- BaIr2PdGa4 (#166): ML-r²SCAN bulk modulus 97 GPa